Surrogate-model predictions

Phosphorus incorporated on the oxygen sublattice paired with titanium incorporated on the gallium sublattice in monoclinic Ga$_2$O$_3$ was studied in ML-predicted HSE06, where its E$_b$ for (P$_\text{O}$–Ti$_\text{Ga}$)$^{••••••}$ formed from P$_\text{O}^{•••••}$ + Ti$_\text{Ga}^{•}$ (> 0 is attractive) equals -1.42 eV.
Within ML-estimated HSE06, substitutional nitrogen paired with substitutional zinc in alpha-Ge is found to have an E$_b$ for neutral defects (> 0 is attractive) of 1.72 eV.
Niobium incorporated on the zinc sublattice paired with a zinc vacancy defect in wurtzite ZnO [P6$_3$mc] was studied in ML-predicted HSE06, where its E$_b$ for (Nb$_\text{Zn}$–v$_\text{Zn}$)$^{×}$ formed from Nb$_\text{Zn}^{••}$ + v$_\text{Zn}$′′ (> 0 is attractive) equals 2.36 eV.
Within estimated HSE06, chlorine incorporated on the selenium sublattice paired with tellurium incorporated on the selenium sublattice in 2H-WSe$_2$ is found to have an E$_b$ for (Cl$_\text{Se}$–Te$_\text{Se}$)$^{•}$ formed from Cl$_\text{Se}^{•}$ + Te$_\text{Se}^{×}$ (> 0 is attractive) of 0.07 eV.
Iodine incorporated on the oxygen sublattice paired with strontium incorporated on the aluminum sublattice in theta-Al$_2$O$_3$ was studied in ML-predicted HSE06, where its E$_b$ for (I$_\text{O}$–Sr$_\text{Al}$)′′ formed from I$_\text{O}$′ + Sr$_\text{Al}$′ (> 0 is attractive) equals 0.64 eV.
Within ML-HSE06, substitutional bismuth paired with substitutional lanthanum in diamond cubic Si [Fd$\bar{3}$m] is found to have an E$_b$ for (Bi$_\text{Si}$–La$_\text{Si}$)$^{••}$ formed from Bi$_\text{Si}^{•}$ + La$_\text{Si}^{•}$ (> 0 is attractive) of 0.25 eV.
Within ML-predicted HSE06, nitrogen incorporated on the oxygen sublattice paired with yttrium incorporated on the indium sublattice in bixbyite In$_2$O$_3$ is found to have an E$_b$ for (N$_\text{O}$–Y$_\text{In}$)′ formed from N$_\text{O}$′ + Y$_\text{In}^{×}$ (> 0 is attractive) of -0.32 eV.
Within estimated HSE06, titanium incorporated on the molybdenum sublattice paired with tungsten incorporated on the molybdenum sublattice in 2H-MoS$_2$ is found to have an E$_b$ for (Ti$_\text{Mo}$–W$_\text{Mo}$)$^{×}$ formed from Ti$_\text{Mo}^{×}$ + W$_\text{Mo}^{×}$ (> 0 is attractive) of -0.13 eV.
Ca on In's site next to Hf on Ga's site in InGaZnO4 [P2/m] (an ordered alloy) was studied in estimated HSE06, where its E$_b$ for neutral defects (> 0 is attractive) equals 2.96 eV.
Within surrogate HSE06, boron on the nitrogen site paired with hafnium incorporated on the boron sublattice in h-BN is found to have an E$_b$ for (B$_\text{N}$–Hf$_\text{B}$)$^{•••}$ formed from B$_\text{N}^{•}$ + Hf$_\text{B}^{•}$ + h⁺ (> 0 is attractive) of 1.04 eV.
Gallium incorporated on the cadmium sublattice paired with the vanadium interstitial in zinc-blende CdTe was studied in ML-estimated HSE06, where its E$_b$ for neutral defects (> 0 is attractive) equals 0.26 eV.
Within ML-predicted HSE06, strontium incorporated on the aluminum sublattice paired with tungsten incorporated on the aluminum sublattice in w-AlN is found to have an E$_b$ for neutral defects (> 0 is attractive) of 3.5 eV.
Magnesium incorporated on the zinc sublattice paired with niobium incorporated on the zinc sublattice in zinc-blende ZnTe was studied in ML-HSE06, where its E$_b$ for (Mg$_\text{Zn}$–Nb$_\text{Zn}$)$^{•}$ formed from Mg$_\text{Zn}^{×}$ + Nb$_\text{Zn}^{•}$ (> 0 is attractive) equals 0.1 eV.
Rhenium incorporated on the boron sublattice paired with the chlorine interstitial in cubic BAs was studied in ML-HSE06, where its E$_b$ for (Re$_\text{B}$–Cl$_\text{i}$)$^{•}$ formed from Re$_\text{B}^{•}$ + Cl$_\text{i}^{×}$ (> 0 is attractive) equals 1.2 eV.
Indium incorporated on the tin sublattice paired with sodium incorporated on the tin sublattice in α-SnO was studied in estimated HSE06, where its E$_b$ for (In$_\text{Sn}$–Na$_\text{Sn}$)$^{×}$ formed from In$_\text{Sn}$′ + Na$_\text{Sn}$′ + 2 h⁺ (> 0 is attractive) equals 0.14 eV.
Within ML-estimated HSE06, chlorine incorporated on the phosphorus sublattice paired with oxygen incorporated on the phosphorus sublattice in cubic GaP is found to have an E$_b$ for (Cl$_\text{P}$–O$_\text{P}$)$^{•}$ formed from Cl$_\text{P}^{•}$ + O$_\text{P}^{×}$ (> 0 is attractive) of 1.31 eV.
Germanium incorporated on the titanium sublattice paired with potassium incorporated on the titanium sublattice in anatase (TiO$_2$) was studied in surrogate HSE06, where its E$_b$ for (Ge$_\text{Ti}$–K$_\text{Ti}$)′ formed from Ge$_\text{Ti}^{×}$ + K$_\text{Ti}$′ (> 0 is attractive) equals 0.48 eV.
Silver incorporated on the germanium sublattice paired with the fluorine interstitial in rutile GeO$_2$ was studied in surrogate HSE06, where its E$_b$ for (Ag$_\text{Ge}$–F$_\text{i}$)$^{•}$ formed from Ag$_\text{Ge}^{•}$ + F$_\text{i}^{×}$ (> 0 is attractive) equals 0.98 eV.
Within ML-estimated HSE06, an antimony vacancy defect paired with the potassium interstitial in cubic GaSb is found to have an E$_b$ for n-type limit, E$_F$ = E$_c$ (> 0 is attractive) of 0.99 eV.
Niobium incorporated on the gallium sublattice paired with the hydrogen interstitial in ZB GaAs was studied in ML-HSE06, where its E$_b$ for (Nb$_\text{Ga}$–H$_\text{i}$)′ formed from Nb$_\text{Ga}^{×}$ + H$_\text{i}$′ (> 0 is attractive) equals 0.59 eV.
Y on Zr's site next to interstitial Ni in monoclinic ZrO2 [P21/c] was studied in ML-HSE06, where its E$_b$ for neutral defects (> 0 is attractive) equals 3.16 eV.
Within ML-estimated HSE06, yttrium incorporated on the calcium sublattice paired with a fluorine vacancy defect in fluorite CaF$_2$ is found to have an E$_b$ for neutral defects (> 0 is attractive) of 1.71 eV.
Within ML-HSE06, silicon incorporated on the hafnium sublattice paired with the lithium interstitial in monoclinic HfO$_2$ is found to have an E$_b$ for n-type limit, E$_F$ = E$_c$ (> 0 is attractive) of 0.91 eV.
Potassium incorporated on the silicon sublattice paired with manganese incorporated on the silicon sublattice in beta-Si$_3$N$_4$ was studied in ML-HSE06, where its E$_b$ for (K$_\text{Si}$–Mn$_\text{Si}$)$^{×}$ formed from K$_\text{Si}^{×}$ + Mn$_\text{Si}^{×}$ (> 0 is attractive) equals 1.59 eV.
Within estimated HSE06, phosphorus incorporated on the silicon sublattice paired with the chromium interstitial in zinc-blende SiGe [F$\bar{4}$3m] (an ordered alloy) is found to have an E$_b$ for neutral defects (> 0 is attractive) of 0.37 eV.
Within ML-estimated HSE06, rhenium incorporated on the scandium sublattice paired with silicon incorporated on the scandium sublattice in cubic Sc$_2$O$_3$ is found to have an E$_b$ for (Re$_\text{Sc}$–Si$_\text{Sc}$)$^{••}$ formed from Re$_\text{Sc}^{•}$ + Si$_\text{Sc}^{•}$ (> 0 is attractive) of 0.09 eV.
Tungsten incorporated on the aluminum sublattice paired with zirconium incorporated on the lanthanum sublattice in rhombohedral LaAlO$_3$ was studied in surrogate HSE06, where its E$_b$ for (W$_\text{Al}$–Zr$_\text{La}$)′ formed from W$_\text{Al}$′ + Zr$_\text{La}^{×}$ (> 0 is attractive) equals 0.63 eV.
Rhenium incorporated on the hafnium sublattice paired with the manganese interstitial in hafnon (HfSiO$_4$) was studied in ML-estimated HSE06, where its E$_b$ for (Re$_\text{Hf}$–Mn$_\text{i}$)$^{×}$ formed from Re$_\text{Hf}^{×}$ + Mn$_\text{i}^{×}$ (> 0 is attractive) equals 1.52 eV.
Cobalt incorporated on the silicon sublattice paired with sulfur incorporated on the carbon sublattice in 3C-SiC [F$\bar{4}$3m] was studied in ML-estimated HSE06, where its E$_b$ for p-type limit, E$_F$ = E$_v$ (> 0 is attractive) equals -0.2 eV.
Within surrogate HSE06, Fe on Si's site next to interstitial Li in α-quartz SiO2 [P3221] is found to have an E$_b$ for E$_F$ = E$_v$ + E$_g$/2 (> 0 is attractive) of 1.31 eV.
Carbon incorporated on the oxygen sublattice paired with tungsten incorporated on the copper sublattice in cuprite Cu$_2$O was studied in surrogate HSE06, where its E$_b$ for p-type limit, E$_F$ = E$_v$ (> 0 is attractive) equals 0.69 eV.
Within ML-HSE06, germanium incorporated on the gallium sublattice paired with phosphorus incorporated on the gallium sublattice in wurtzite GaN [P6$_3$mc] is found to have an E$_b$ for (Ge$_\text{Ga}$–P$_\text{Ga}$)$^{•••}$ formed from Ge$_\text{Ga}^{•}$ + P$_\text{Ga}^{••}$ (> 0 is attractive) of -0.94 eV.